Machine-learning estimates, not calculations

[ML-estimated r²SCAN+rVV10] cubic ZrOS (100) deposited on tetragonal SrO₂ (001): ideal work of separation = 1.27 J/m^2
[ML-estimated r²SCAN+rVV10] hexagonal Hf₃Al₃C₅ (0001) deposited on cubic BaO (100) (remark: this method failed a lab check: work of separation): ideal work of separation = 1.18 J/m^2
[ML-estimated r²SCAN+rVV10] tetragonal HfH₂ (112) deposited on cubic MgAg (100): ideal work of separation = 1.97 J/m^2
[ML-estimated r²SCAN+rVV10] I4/mmm TiH2(101) on R-3 In6WO12(0001) (remark: this method failed a lab check: work of separation): ideal work of separation = 1.77 J/m^2
[ML-estimated r²SCAN+rVV10] hexagonal Nb₂AlC (0001) deposited on TiSi₂ (001) [Fddd]: ideal work of separation = 4.67 J/m^2
[ML-estimated r²SCAN+rVV10] perovskite YScO₃ (001) deposited on cubic MnSe (100): ideal work of separation = 1.16 J/m^2
[ML-estimated r²SCAN+rVV10] tetragonal Ni₂B (101) deposited on tetragonal CuAu (110): ideal work of separation = 3.17 J/m^2
[ML-estimated r²SCAN+rVV10] Fm-3m ThP(100) on Fd-3m LaRh2(100): ideal work of separation = 2.65 J/m^2
[ML-estimated r²SCAN+rVV10] Pm-3m TiRe(110) on P-6m2 NbN(10-10): ideal work of separation = 4.34 J/m^2
[ML-estimated r²SCAN+rVV10] cubic PdCu₃ (110) deposited on orthorhombic KCuO₂ (110) (remark: this method failed a lab check: work of separation): ideal work of separation = 1.31 J/m^2
[ML-estimated r²SCAN+rVV10] α-SrTa₂O₆ (001) deposited on rhombohedral RbIO₃ (112̄0): ideal work of separation = 0.93 J/m^2
[ML-estimated r²SCAN+rVV10] cubic GeTe (100) deposited on cubic InSb (100): ideal work of separation = 0.52 J/m^2
[ML-estimated r²SCAN+rVV10] I41/amd Mo2N(100) on P63/mmc Hf3Al3C5(0001): ideal work of separation = 3.11 J/m^2
[ML-estimated r²SCAN+rVV10] cubic PtAl (100) deposited on C40 TaGe₂ (101̄0): ideal work of separation = 2.51 J/m^2
[ML-estimated r²SCAN+rVV10] cubic Mo₃Ga (100) deposited on TiSi₂ (010) [Cmcm]: ideal work of separation = 4.77 J/m^2
[ML-estimated r²SCAN+rVV10] cubic SrTl (100) deposited on cubic SrS (100) (remark: this method failed a lab check: work of separation): ideal work of separation = 0.56 J/m^2
[ML-estimated r²SCAN+rVV10] cubic MgAu (110) deposited on tetragonal V₅Si₃ (100): ideal work of separation = 2.73 J/m^2
[ML-estimated r²SCAN+rVV10] Cd(0001) on MoB2(10−14) (rhombohedral MoB2 structure) (remark: this method has passed no lab check, and failed one on pairs that react): ideal work of separation = 1.75 J/m^2
[ML-estimated r²SCAN+rVV10] Be (0001)–delafossite-structured PtCoO₂ (112̄0) interface (remark: this method has passed no lab check, and failed one on pairs that react): ideal work of separation = 3.11 J/m^2
[ML-estimated r²SCAN+rVV10] R-3 Pd20Te7(01-12) on Pnma Pt3Ge2(001): ideal work of separation = 2.24 J/m^2
[ML-estimated r²SCAN+rVV10] 413 MAX phase AlTi₄N₃ (0001) deposited on C15 ZrW₂ (111): ideal work of separation = 5.3 J/m^2
[ML-estimated r²SCAN+rVV10] hexagonal VP (101̄0) deposited on B2 VTc (111): ideal work of separation = 4.22 J/m^2
[ML-estimated r²SCAN+rVV10] cubic SrZrO₃ (100) deposited on γ-Li₃PO₄ (101): ideal work of separation = 1.29 J/m^2
[ML-estimated r²SCAN+rVV10] Fm-3m Cu(100) on R-3m RbLuO2(10-14) (remark: this method failed a lab check: work of separation): ideal work of separation = 0.82 J/m^2
[ML-estimated r²SCAN+rVV10] cubic PtAl (111) deposited on bcc W (111): ideal work of separation = 4.84 J/m^2
[ML-estimated r²SCAN+rVV10] Pnma IrGe(101) on P63/mmc Tc(0001): ideal work of separation = 3.91 J/m^2
[ML-estimated r²SCAN+rVV10] Re (0001)–Al₂O₃ (112̄0) (corundum type) interface (remark: this method failed a lab check: a work of adhesion's change between two substrates): ideal work of separation = 1.59 J/m^2
[ML-estimated r²SCAN+rVV10] monoclinic TaAs₂ (201̄) deposited on orthorhombic Zr₂Se (100): ideal work of separation = 1.6 J/m^2
[ML-estimated r²SCAN+rVV10] rhombohedral Ni₃S₂ (101̄1) deposited on cubic RuS₂ (100) (remark: this method failed a lab check: work of separation): ideal work of separation = 1.76 J/m^2
[ML-estimated r²SCAN+rVV10] rhombohedral RbHoS₂ (0001) deposited on trigonal BiPO₄ (0001): ideal work of separation = 0.44 J/m^2
[ML-estimated r²SCAN+rVV10] P6/mmm MgB2(0001) on Fm-3m YH2(111): ideal work of separation = 3.2 J/m^2
[ML-estimated r²SCAN+rVV10] hexagonal Ho (0001) deposited on L10 MnPt (101): ideal work of separation = 3.4 J/m^2